formula & method & remark & unrelaxed work of separation [J/m²] \\
\hline
largely disordered RuSr on an amorphous Al$_2$O$_3$ substrate, with 7 O/nm² at the interface & ML-r2SCAN & a learned potential made the glass & 2.55 \\
SrCo on an amorphous HfO$_2$ substrate & ML-r2SCAN & a learned potential made the glass & 2.36 \\
largely disordered AuTi on an amorphous HfO$_2$ substrate, with 7 O/nm² at the interface & ML-r2SCAN & a learned potential made the glass & 3.87 \\
crystalline Ca on an amorphous Al$_2$O$_3$ substrate & ML-r2SCAN & a learned potential made the glass & 3.02 \\
largely disordered BeZn on an amorphous Al$_2$O$_3$ substrate, with 2 O/nm² at the interface & ML-r2SCAN & a learned potential made the glass & 2.84 \\
crystalline HfWC2 on amorphous ZrO2 & ML-r2SCAN & a learned potential made the glass & 2.20 \\
Cd$_3$Os on an amorphous Al$_2$O$_3$ substrate & ML-r2SCAN & a learned potential made the glass & 0.60 \\
IrTc on an amorphous ZrO$_2$ substrate, with 4.5 O/nm² at the interface & ML-r2SCAN & a learned potential made the glass & 2.69 \\
crystalline NbPt on an amorphous ZrO$_2$ substrate & ML-r2SCAN & a learned potential made the glass & 3.64 \\
Bi3Ir on amorphous ZrO2 & ML-r2SCAN & a learned potential made the glass & 0.13 \\
Hf$_3$Ca on an amorphous HfO$_2$ substrate & ML-r2SCAN & a learned potential made the glass & 3.05 \\
Mg$_3$Fe on an amorphous HfO$_2$ substrate & ML-r2SCAN & a learned potential made the glass & 1.80 \\
MnSi on an amorphous SiO$_2$ substrate & ML-r2SCAN & a learned potential made the glass & 0.39 \\
Ni$_3$V on an amorphous SiO$_2$ substrate & ML-r2SCAN & a learned potential made the glass & 0.87 \\
CdAu on an amorphous ZrO$_2$ substrate & ML-r2SCAN & a learned potential made the glass & 0.67 \\
crystalline Nb3VN4 on amorphous ZrO2 & ML-r2SCAN & a learned potential made the glass & 2.14 \\
Ti$_3$Mn on an amorphous HfO$_2$ substrate & ML-r2SCAN & a learned potential made the glass & 3.86 \\
crystalline Hf3Pd on amorphous Al2O3 & ML-r2SCAN & a learned potential made the glass & 3.95 \\
IrNb on an amorphous Al$_2$O$_3$ substrate & ML-r2SCAN & a learned potential made the glass & 2.74 \\
crystalline Hf3AlN4 on amorphous Al2O3 & ML-r2SCAN & a learned potential made the glass & 1.60 \\
Y$_3$Si on an amorphous SiO$_2$ substrate & ML-r2SCAN & a learned potential made the glass & 3.20 \\
LuMo on amorphous SiO2 & ML-r2SCAN & a learned potential made the glass & 2.70 \\
RuW on an amorphous Al$_2$O$_3$ substrate & ML-r2SCAN & a learned potential made the glass & 2.03 \\
AgCu on an amorphous Al$_2$O$_3$ substrate & ML-r2SCAN & a learned potential made the glass & 0.68 \\